Estimated by a model fitted to DFT

w-AlN, As on N's site next to Be on Al's site | surrogate HSE06 (remark: shallow levels aren't counted) | transition level above valence band (0/-1): 2.29 eV
monoclinic HfO2, one Hf atom in an interstitial position as a nearest neighbour of a single P atom replacing Hf | ML-predicted HSE06 (remark: shallow levels aren't counted) | location of ε(0/-1) above the valence band edge: 4.58 eV
zinc-blende SiGe (space group F-43m), O_Ge-S_Ge pair, an ordered alloy | surrogate HSE06 (remark: shallow levels aren't counted) | thermodynamic charge transition level (+1/0) from the valence band: 0.51 eV
quartz (SiO<sub>2</sub>) (space group P3<sub>2</sub>21, no. 154), complex of a vanadium interstitial and a beryllium interstitial | estimated HSE06 (remark: shallow levels aren't counted) | E(0/1+) - E<sub>VBM</sub>: 6.3 eV
HfZrO4 (space group Pc), Fe at a Zr site beside Al replacing a Hf atom, an ordered alloy | ML-predicted HSE06 (remark: shallow levels aren't counted) | ε(+2/+1) referenced to the valence band edge: 0.4 eV
4H-SiC, Cl at a C site next to Ti substituting for Si | ML-HSE06 (remark: shallow levels aren't counted) | thermodynamic 0/-1 level above the valence band: 2.73 eV
beta-Ga2O3 (space group C2/m), As_O-V_Ga complex | surrogate HSE06 (remark: shallow levels aren't counted) | ε(+5/+4) referenced to the valence band edge: 0.9 eV
rock-salt MgO, Ti on Mg's site next to Zn on Mg's site | ML-predicted HSE06 (remark: shallow levels aren't counted) | transition level above valence band (0/-1): 6.24 eV
wurtzite GaN (space group P63mc), Ca on Ga's site next to Sr on Ga's site | surrogate HSE06 (remark: shallow levels aren't counted) | transition level above valence band (-1/-2): 1.31 eV
hexagonal La2O3, Ta_La-Y_La pair | surrogate HSE06 (remark: shallow levels aren't counted) | 0/-2 level, VBM-referenced: 5 eV
α-Al2O3, barium replacing an aluminum atom next to iron in place of one aluminum atom | surrogate HSE06 (remark: shallow levels aren't counted) | -1/-2 thermodynamic level (from VBM): 4.85 eV